Learned estimates of DFT results for real and hypothetical materials

formula, space group, case, theory, remark, result
orthorhombic BaThBr6 (barium thorium bromide), Pmma, -, ML-r²SCAN+rVV10, -, average electron effective mass 14.1 m₀
ScAu/AlGaAs2(110) interface, -, -, ML-r²SCAN with HSE06 band edges, this method failed a lab check, electron barrier height 0.73 eV
tetragonal CdSiAs2, I-42d, "substitutional Li impurity at the Cd site (Li_Cd), in the growth environment that most promotes this defect", ML-r²SCAN+rVV10 with HSE06 band edges, further charges may be stable, defect formation enthalpy with the Fermi energy at midgap 0.07 eV
ZrGe on CdTe(110), -, -, ML-DFT (r2SCAN), -, interfacial energy σ 0.66 J m⁻²
tetragonal Fe5GaB2 (iron gallium boride), I4/mcm, (1 0 2) facet, ML-DFT (r2SCAN), -, workfunction 4.60 eV
C5H10BrN3O, P-1, -, ML-r²SCAN+rVV10, -, K_0 14.1 GPa
film of orthorhombic PtGe2(101) on tetragonal NiSi3P4(102), -, -, ML-r²SCAN+rVV10, this method failed a lab check, work of separation 1.64 J m⁻²
trigonal FrHgScF6 (francium mercury scandium fluoride), P312, -, ML-hybrid DFT (HSE06), -, estimated E_g 5.28 eV
orthorhombic CsKS (cesium potassium sulfide), Pnma, "K interstitial (K_i), in the growth environment that most promotes this defect", ML-r²SCAN+rVV10 with HSE06 band edges, further charges may be stable, defect formation enthalpy with the Fermi energy at midgap 0.59 eV
orthorhombic ScZrGe2 (scandium zirconium germanide), Amm2, -, ML-r²SCAN+rVV10, -, estimated E_g 0.00 eV
monoclinic ordered La2In0.5Al0.5, C2/m, -, ML-DFT (r2SCAN), -, K_0 38.1 GPa
trigonal BaGe2 (barium germanide), P-3m1, (11-20) facet, an ML model of the study of adsorption in HSE06+D4 (starting from r²SCAN's structures), -, E_ads(H) from HSE06+D4 -0.27 eV
a-Se50Ge33Bi17, -, -, ML-r²SCAN with HSE06's shift, a learned potential made the glass; this method failed a lab check, estimated Tauc band gap 1.04 eV
triclinic HgInCl4 (mercury indium chloride), P-1, -, ML-r²SCAN+rVV10, -, average electron effective mass 0.97 m₀
Mg2CrVO6, P1, -, ML-r²SCAN+U, -, average electron effective mass 2.9 m₀
hexagonal CsSb2TaTe6(10-12) slab, P6_3/mcm, -, ML-DFT (r2SCAN), -, surface energy 0.10 J m⁻²